Rough figures, taken from calculations and perturbed at random

1. aluminium nitride, nearest-neighbor Li_Al–Zn_Al pair: approximate DFT-HSE06 (2−/3−) level relative to the valence band maximum 2.41 eV
2. 4H-carborundum, nearest-neighbor C_Si–Sc_Si pair: approximate DFT-HSE06 (+/0) level relative to the valence band maximum -0.03 eV